Within ML-r²SCAN, HfRhPt4 [C2/m] is found to have an interband ε2 (1 eV) of 52.

strontium indium oxide (Sr3In2O6) [I4/mmm] was studied in ML-r²SCAN, where its magnetic moment equals 0.00 μB/atom.